Machine-learning estimates, not calculations

{"formula": "GeSe(100)/PtO2(100) stack", "xc": "ML-estimated r2SCAN+rVV10", "separation work [J m-2]": 1.79}